Task: estimate the ML-r2SCAN+rVV10 result for HfO$_2$-ZnO glass (molar ratio 77:23) (remark: a learned potential made the glass).
Answer: formation energy per atom -3.37 eV per atom

Q: What does ML-DFT-r2SCAN give for TlYCu$_2$F$_8$ (space group I422)?
A: The predicted bandgap is 1.73 eV.

Q: What does ML-DFT-r2SCAN give for CsBiPtS$_4$ (space group Ccc2)?
A: The bulk elastic modulus is 29.0 GPa.

Q: What does ML-r2SCAN+rVV10 give for Ni (111) in contact with rhenium diboride-type ReB$_2$ (11$\bar{2}$0) (remark: this method failed a lab check)?
A: The work of separation is 5.03 J m⁻².

Q: What does ML-r2SCAN+rVV10 give for SiO$_2$-Y$_2$O$_3$ glass (molar ratio 95.3:4.7) (remark: a learned potential made the glass)?
A: The formation energy per atom is -3.03 eV per atom.

Task: estimate the ML model of a dielectric-dependent hybrid + SOC result for the junction between KTaO$_3$ and LaAlO$_3$, (001) orientation, at the in-plane lattice constant of CaHfO$_3$ (remark: this method failed a lab check).
Answer: conduction band offset ΔE$_c$ (positive if lower in KTaO$_3$) 1.71 eV

Q: What does ML-r2SCAN+rVV10 with HSE06 band edges give for Ru (0001) in contact with wolframite-type ZnWO$_4$ (010)?
A: The n-type SBH is 0.58 eV.

Q: What does ML-r2SCAN+rVV10 give for NiAs (10$\bar{1}$0) [P6$_3$/mmc]/ScIn$_2$ (10$\bar{1}$1) [P6/mmm] (remark: this method failed a lab check)?
A: The work of separation is 1.70 J m⁻².

Task: estimate the ML-r2SCAN+rVV10 result for RbTl3Br4 (space group Cmmm).
Answer: effective mass (holes) 0.50 m0

Task: estimate the ML-r2SCAN+rVV10 result for AgCl (110) [Fm$\bar{3}$m]/NbP (001) [I4$_1$md], coincidence cell 3 (remark: this method failed a lab check).
Answer: work of separation 2.70 J m⁻²

Q: What does ML-DFT-r2SCAN give for PbP$_2$O$_6$ (space group P$\bar{3}$1m)?
A: The high-frequency dielectric constant is 3.59.

Task: estimate the ML-DFT-r2SCAN result for Cs$_2$Zn$_2$O$_3$ (space group C2/m).
Answer: high-frequency dielectric constant ε$_∞$ (r2SCAN) 3.73

Task: estimate the ML-DFT-r2SCAN result for NaAlSe$_2$ (space group C2/c).
Answer: enthalpy of formation -1.22 eV per atom

Q: What does ML-DFT-r2SCAN give for a CrNi gate electrode on amorphous Al$_2$O$_3$ (remark: a learned potential made the glass; this method failed a lab check)?
A: The WF_eff is 4.35 eV.

Task: estimate the ML-DFT-r2SCAN result for Y$_3$NiAlS$_7$ (space group P6$_3$).
Answer: effective mass (holes) 2.72 m0

Task: estimate the ML-r2SCAN+rVV10 with HSE06 band edges result for Pr$_{Mg}$ in ordered Mg$_{0.5}$Cd$_{0.5}$Se (space group P3m1) (remark: further charges may be stable; 4f levels left out).
Answer: trap level E$_t$ − E$_v$ (+1/0) 2.31 eV